Estimates for ideal, clean interfaces

crystal & functional & remark & work of separation [J m⁻²] \\
\hline
Ni(111) on TiC(110) (rock salt structure) & ML-estimated r²SCAN+rVV10 & this method has passed no lab check, and failed one on pairs that react & 4.84 \\
tetragonal RbAlF$_{4}$(111) with an orthorhombic HfSi$_{2}$(010) overlayer & ML-estimated r²SCAN+rVV10 & this method failed a lab check: work of separation & 1.02 \\
fcc Al(111) with a hcp Er(0001) overlayer & ML-estimated r²SCAN+rVV10 & - & 2.61 \\
hexagonal GaN(10$\bar{1}$0) with a CsCl-type NdHg(110) overlayer & ML-estimated r²SCAN+rVV10 & this method failed a lab check: work of separation & 2.4 \\
Pm-3m ScRh3(100) on I-4 Zr3Te(110) & ML-estimated r²SCAN+rVV10 & - & 5.63 \\
monoclinic TiO(001) with a hexagonal WC(10$\bar{1}$0) overlayer & ML-estimated r²SCAN+rVV10 & - & 4.03 \\
rhombohedral YOF(0001) with a CaCu5-type ThIr$_{5}$(10$\bar{1}$0) overlayer & ML-estimated r²SCAN+rVV10 & this method failed a lab check: work of separation & 0.81 \\
tetragonal ZnGa$_{2}$Te$_{4}$(100) with a pyrite-type CuS$_{2}$(100) overlayer & ML-estimated r²SCAN+rVV10 & this method failed a lab check: work of separation & 0.28 \\
cubic NbRuSb(110) with a CsCl-type TlCl(110) overlayer & ML-estimated r²SCAN+rVV10 & - & 1.09 \\
Im-3m Ta(100) on Pnma PtSi(101) & ML-estimated r²SCAN+rVV10 & - & 4.18 \\
Y(0001)–MgF$_{2}$(100) interface & ML-estimated r²SCAN+rVV10 & this method failed a lab check: a work of adhesion's change between two substrates & 0.79 \\
hcp Lu(10$\bar{1}$0) with a hexagonal TiB$_{2}$(10$\bar{1}$2) overlayer & ML-estimated r²SCAN+rVV10 & - & 4.38 \\
orthorhombic Ti$_{6}$Ge$_{5}$(010) with a tetragonal FePd(001) overlayer & ML-estimated r²SCAN+rVV10 & - & 4.19 \\
body-centered tetragonal In(110) with a C49 ZrSi$_{2}$(001) overlayer & ML-estimated r²SCAN+rVV10 & - & 1.46 \\
tetragonal Ba$_{2}$HfS$_{4}$(001) with a cubic LaNi$_{2}$(100) overlayer & ML-estimated r²SCAN+rVV10 & this method failed a lab check: work of separation & 1.35 \\
orthorhombic Na$_{2}$PtO$_{2}$(011) with an orthorhombic Pt$_{2}$Ge$_{3}$(100) overlayer & ML-estimated r²SCAN+rVV10 & this method failed a lab check: work of separation & 0.88 \\